Estimated by a model fitted to DFT

formula	functional	remark	work of separation W_sep [J m-2]
VB(010) on a TiNiSn(100) substrate	estimated r2SCAN+rVV10	this method failed a lab check: work of separation	3.8
Be(0001) on TiAl-terminated Ti3AlC(001)	estimated r2SCAN+rVV10	this method has passed no lab check, and failed one on pairs that react	2.8